compound, symmetry, theory, remark, highest zone-center phonon [cm-1]
BaB₅O₇N, "Pna2₁, #33", ML-r²SCANh, without LO-TO splitting, 1469
Ba₈Sr₄Gd₃Y₃Sb₆O₃₆, "C2, #5", ML-r²SCANh, without LO-TO splitting, 762